Chapter 3 focuses on Ti$_{0.97}$Ta$_{0.03}$, with an ML-estimated elastic constant C33 of 196 GPa.